Machine-learning estimates, not calculations

| formula | method | remark | result |
|---|---|---|---|
| P-3m1 TiTe2(0001) on P-3m1 MgAl2C2(10-11) | estimated r2SCAN+rVV10 | this method failed a lab check: work of separation | ideal work of separation (W_sep) 0.71 J/m^2 |
| hexagonal Nb2GaC(0001)/tetragonal Pt3Ge(211) | estimated r2SCAN+rVV10 | - | ideal work of separation (W_sep) 5.13 J/m^2 |
| monoclinic CuAl(001)/tetragonal MgSiAs2(100) | estimated r2SCAN+rVV10 | this method failed a lab check: work of separation | ideal work of separation (W_sep) 1.58 J/m^2 |
| P4/mbm Nb3Si2(110) on P212121 Ag2GeO3(001) | estimated r2SCAN+rVV10 | this method failed a lab check: work of separation | ideal work of separation (W_sep) 3.29 J/m^2 |
| cubic VN(100)/D03 Fe3Al(100) | estimated r2SCAN+rVV10 | - | ideal work of separation (W_sep) 4.88 J/m^2 |
| β′-TaRu(111)/cubic LaNi2(111) | estimated r2SCAN+rVV10 | - | ideal work of separation (W_sep) 3.29 J/m^2 |
| Bi(0001)/LiYF4(112) (scheelite type) interface | estimated r2SCAN+rVV10 | this method failed a lab check: a work of adhesion's change between two substrates | separation work 0.22 J/m^2 |
| orthorhombic FeAl6(001)/β-W(111) | estimated r2SCAN+rVV10 | - | ideal work of separation (W_sep) 5.12 J/m^2 |
| Co(0001)/HfO2(110) (polar orthorhombic hafnia structure) interface | estimated r2SCAN+rVV10 | this method failed a lab check: a work of adhesion's change between two substrates | separation work 1.75 J/m^2 |
| P-3m1 TiSe2(0001) on I-42d CuAlSe2(101) | estimated r2SCAN+rVV10 | this method failed a lab check: work of separation | ideal work of separation (W_sep) 0.27 J/m^2 |
| NiAl(110) on YSi(111) (CrB structure) | estimated r2SCAN+rVV10 | this method has passed no lab check, and failed one on pairs that react | separation work 2.25 J/m^2 |
| P213 PdGa(100) on R-3m ScAlCO(01-12) | estimated r2SCAN+rVV10 | this method failed a lab check: work of separation | ideal work of separation (W_sep) 1.2 J/m^2 |
| Im-3m W(100) on Pm-3m BaSnO3(100) | estimated r2SCAN+rVV10 | this method failed a lab check: work of separation | ideal work of separation (W_sep) 3.23 J/m^2 |
| Pm-3m FeRh(100) on P63/mmc Sr(0001) | estimated r2SCAN+rVV10 | - | ideal work of separation (W_sep) 2.45 J/m^2 |
| orthorhombic Li2PdO2(001)/tetragonal ZnSnAs2(100) | estimated r2SCAN+rVV10 | - | ideal work of separation (W_sep) 0.64 J/m^2 |
| tetragonal Ti2N(110)/orthorhombic Ba2ZnBi2(010) | estimated r2SCAN+rVV10 | this method failed a lab check: work of separation | ideal work of separation (W_sep) 1.45 J/m^2 |
| P-4m2 Ga2AsP(100) [zincblende (110)] on I-42d CuGaS2(101) | estimated r2SCAN+rVV10 | - | ideal work of separation (W_sep) 0.78 J/m^2 |
| P63/mmc PtSn(10-10) on P-3m1 CaCd2P2(10-11) | estimated r2SCAN+rVV10 | this method failed a lab check: work of separation | ideal work of separation (W_sep) 1 J/m^2 |
| fcc Cu(111)/cubic ScAl3(100) | estimated r2SCAN+rVV10 | - | ideal work of separation (W_sep) 3.15 J/m^2 |
| hexagonal Ti(0001)/monoclinic PbTi3O7(100) | estimated r2SCAN+rVV10 | this method failed a lab check: work of separation | ideal work of separation (W_sep) 3.01 J/m^2 |
| rhombohedral Pt3Te4(0001)/hexagonal ScTe(10-13) | estimated r2SCAN+rVV10 | - | ideal work of separation (W_sep) 1.38 J/m^2 |
| rutile IrO2(110)/tetragonal V5Si3(100) | estimated r2SCAN+rVV10 | - | ideal work of separation (W_sep) 5.69 J/m^2 |
| Fddd Ag2SO4(011) on Fm-3m Cs2PbCl6(110) | estimated r2SCAN+rVV10 | - | ideal work of separation (W_sep) 0.29 J/m^2 |
| hexagonal ScB2(0001)/tetragonal CoPt(100) | estimated r2SCAN+rVV10 | - | ideal work of separation (W_sep) 5.23 J/m^2 |
| tetragonal NbP(103)/tetragonal TaP(001) | estimated r2SCAN+rVV10 | - | ideal work of separation (W_sep) 4.26 J/m^2 |
| D03 LaMg3(110)/rock-salt GdSb(100) | estimated r2SCAN+rVV10 | - | ideal work of separation (W_sep) 1.67 J/m^2 |
| cubic NiMnSb(100)/rhombohedral MoB2(10-11) | estimated r2SCAN+rVV10 | - | ideal work of separation (W_sep) 3.74 J/m^2 |
| cubic YSe(100)/rock-salt TbN(100) | estimated r2SCAN+rVV10 | this method failed a lab check: work of separation | ideal work of separation (W_sep) 1.15 J/m^2 |
| Ir(001)/Si-terminated Mo3Si(110) (A15 type) interface | estimated r2SCAN+rVV10 | this method has passed no lab check, and failed one on pairs that react | separation work 5.15 J/m^2 |
| AuCu3-type TmIn3(100)/orthorhombic Rb2PtS2(001) | estimated r2SCAN+rVV10 | this method failed a lab check: work of separation | ideal work of separation (W_sep) 0.48 J/m^2 |
| cubic Ir(100)/tetragonal Y2Ge2O7(001) | estimated r2SCAN+rVV10 | this method failed a lab check: work of separation | ideal work of separation (W_sep) 1.39 J/m^2 |
| tetragonal ZrSiS(001)/tetragonal FePt(001) | estimated r2SCAN+rVV10 | - | ideal work of separation (W_sep) 2.07 J/m^2 |